Estimates, from a fitted model

For each compound: ML-estimated fundamental gap [electronvolts]; ML-estimated Debye temperature [kelvins]
Ga1.85Cu0.02Se2.98 (gallium copper selenide): 2.11 241
Ba2Zn0.17Cd0.03B2S5.2: 3.45 237
MgCuSi14 (magnesium copper silicide): 0.88 557
Zn0.57Mn0.43Al2Se4 (zinc manganese aluminum selenide): 3.16 264
Ho3Si2ClTe8: 1.09 174
KOs2O5.82S0.18: 0.46 317
Dy3CoAl0.08Ga0.92S7 (P63, hexagonal): 1.57 290
ZnSe0.97O0.03: 2.54 274